Surrogate-model predictions

## Ti2N(110) on HfSi2(001)
estimated r2SCAN+rVV10 results
ideal work of separation: 4 J/m²

## NiAs(10-11) on Ag2F(10-10)
estimated r2SCAN+rVV10 results
ideal work of separation: 1.7 J/m²

## Ir(001) on SiO2(110) (rutile structure)
estimated r2SCAN+rVV10 results
remark: this method failed a lab check: a work of adhesion's change between two substrates
ideal work of separation: 0.9 J/m²

## I-42m Cu2CdSnTe4(001) on Cmce P(010)
estimated r2SCAN+rVV10 results
ideal work of separation: 0.3 J/m²

## SrPd2(100) on LaRu2(100)
estimated r2SCAN+rVV10 results
ideal work of separation: 3.2 J/m²

## P63/mmc TiSe(10-10) on P-3m1 Pr2O3(0001)
estimated r2SCAN+rVV10 results
remark: this method failed a lab check: work of separation
ideal work of separation: 0.9 J/m²

## P3221 SiO2(10-10) on R-3 MgPdF6(01-12)
estimated r2SCAN+rVV10 results
ideal work of separation: 2.2 J/m²